tetragonal Ag2MgSnS4 in I-42m, #121, antisite Mg on the Ag sublattice (Mg_Ag); ML-r²SCAN+rVV10 with HSE06 band edges (remark: further charges may be stable); (+1/0) CTL above the VBM: 1.69 eV